| Compound | Space group | Method | Intrinsic resistivity at 300 K [μΩ·cm] |
|---|---|---|---|
| UMo₁₃P₉ | P-6m2, no. 187 | ML-r2SCAN | 101 |
| MnInSi | P2₁, no. 4 | ML-r2SCAN | 92 |
| YTh₄U₃N₁₀ | I4/m, no. 87 | ML-PBEsol | 49 |
| NbV2N | Cmcm | ML-r2SCAN | 19 |
| Y₂ZrTaOs₄ | P4/mmm, no. 123 | ML-r2SCAN | 5 |
| Ag₆Ni₅As | P2/m, no. 10 | ML-r2SCAN | 12 |
| Ba2Sr6Co3Cu8Ag | P1 | ML-r2SCAN | 64 |
| Hf₂Ti₃GaSi | R3, no. 146 | ML-r2SCAN | 82 |